formula, symmetry, case, theory, remark, defect formation energy E^f for a mid-gap Fermi level [eV]
BaSr2O3, P-3m1, "Li on Sr's site, in the growth that favours it most", ML-r²SCAN with HSE06 band edges, further charges may be stable, 0.67
CdCaSi₂P₄, C2, "P antisite on the Si site (P_Si), under the most favorable growth conditions for the defect", ML-r²SCAN with HSE06 band edges, further charges may be stable, 0.80
Ba₅OSe₄, I4̄m2, "Pt substituting for O (Pt_O), under the most favorable growth conditions for the defect", ML-r²SCAN with HSE06 band edges, further charges may be stable, 1.44
Al₂CdAs₂Te, Cmc2₁, "Mn substituting for Al (Mn_Al), under the most favorable growth conditions for the defect", ML-r²SCAN+rVV10 with HSE06 band edges, further charges may be stable, 0.27